Values estimated by a neural network for possibly hypothetical materials

Compound; Symmetry; System; Functional; Remark; Result
NiScON; #123; (111)-oriented surface, from the bulk band edges; ML-r²SCAN; -; ionization energy 4.10 eV
ruthenium dioxide (110)/1L tin monosulfide contact; -; -; ML-r²SCAN+rVV10 with HSE06 band edges; this method failed a lab check; electron barrier 1.25 eV
amorphous Zr-doped TiO₂ (21 cation % Zr); -; -; ML-r²SCAN with HSE06's shift; "a learned potential made the glass; this method failed a lab check"; predicted Tauc gap 4.07 eV
ordered Sr₉Bi₂As₂Se₇.₅S₇.₅; #2; temperature: 300; ML-r²SCAN+rVV10; -; mean lattice thermal conductivity with one isotope of each element at 300 K by the Boltzmann equation in r2SCAN 0.96 W/(m K)
P-62m TaN(10-11) on P312 SrGeTeO6(11-22); -; -; ML-r²SCAN+rVV10 with HSE06 band edges; this method failed a lab check; electron barrier 0.90 eV
CrFe4Pt; F-43m; -; ML-r²SCAN; -; plasma frequency 3.85 eV
Er₃NiAl₃Ge₂; #189; -; ML-r²SCAN; without LO-TO splitting; highest zone-center phonon frequency 334 cm-1
Sr₄AsS₂Cl; #139; -; ML-r²SCAN+rVV10; -; hole mass 0.60 m_e
Fm-3m strontium oxide (100)/P4/nmm BaHfN₂(001) interface; -; -; ML-r²SCAN+rVV10 with HSE06 band edges; -; valence offset (film less substrate) -2.01 eV
Ti₂BiO; #65; -; ML-r²SCAN; -; shear modulus 24.1 GPa
YPtSn; #216; -; ML-r²SCAN; -; shear modulus 35.9 GPa
SmSb2O6(IO3); Pbcm; -; ML-r²SCAN; -; bulk modulus 105 GPa
amorphous GeScON (21.8 at.% Ge, 14.6 at.% Sc, 59.8 at.% O and 3.8 at.% N); -; -; ML-HSE; a learned potential made the glass; predicted gap with tail states 4.39 eV
Sn(100) on Ga2O3(0001) (corundum structure); -; -; ML-r²SCAN+rVV10 with HSE06 band edges; -; electron barrier 1.39 eV
amorphous silicon aluminum lanthanum scandium oxide (Si₀.₅₇Al₀.₁₇La₀.₁₆Sc₀.₁O₁.₇₈₅); -; -; ML-HSE; a learned potential made the glass; predicted gap with tail states 5.72 eV
zirconium digermanide/boron arsenide (001) Schottky junction; -; -; ML-r²SCAN; -; interface energy 0.54 J/m²
Na₂HgGeTe₄; #121; -; ML-r²SCAN and r²SCAN+rVV10; -; static dielectric constant 18.0
stillwellite-type barium borophosphate; -; Be_B; ML-HSE; further charges may be stable; transition level above valence band (0/-1) 0.94 eV
La6AlCu3Ni3; C2/m; -; ML-r²SCAN+rVV10; -; shear modulus 14.4 GPa
amorphous Sb72Mg16Sr12 oxynitride with 37% N; -; -; ML-r²SCAN; a learned potential made the glass; formation energy -1.41 eV/atom
Pnnm nickel diantimonide (110) on R-3m barium hexafluorotitanate (01-12); -; -; ML-r²SCAN+rVV10 with HSE06 band edges; this method failed a lab check; electron barrier 0.86 eV
Fm-3m iridium(100) on Fdd2 gold(III) oxide (100); -; -; ML-r²SCAN+rVV10 with HSE06 band edges; this method failed a lab check; electron barrier 1.18 eV
KSeH; #11; (001)-oriented surface; ML-r²SCAN+rVV10; -; ionization energy 4.70 eV
Al16Pt16P6Si24BAs; P1; -; ML-r²SCAN; -; bulk modulus 140 GPa
P63/mmc NbSe2(0001) on P-3m1 CaI2(0001); -; -; ML-r²SCAN+rVV10 with HSE06 band edges; this method failed a lab check; electron barrier 3.16 eV
Ca₃Ga₃Sn₂O₁₂; #230; (100)-oriented surface; ML-r²SCAN; -; surface energy 1.26 J/m2
P4/mbm YB4(110) on I4/mmm K2HgO2(001); -; -; ML-r²SCAN+rVV10 with HSE06 band edges; this method failed a lab check; electron barrier 0.84 eV
NaPt₅B₄; #47; -; ML-r²SCAN; -; shear modulus 59 GPa
La₃ZrBr₄N₃; #2; -; ML-r²SCAN+rVV10; -; mean electron effective mass 1.93 m_e
TiV₂Ir₂O₁₁; #8; (100)-oriented surface; ML-r²SCAN+rVV10; -; work function 6.59 eV
MgFeCrO4; Imma; -; ML-r²SCAN+U and HSE06; -; electronic permittivity 4.20
La6ZnIn5; Cmmm; (010) surface; ML-r²SCAN; -; surface energy 0.83 J/m2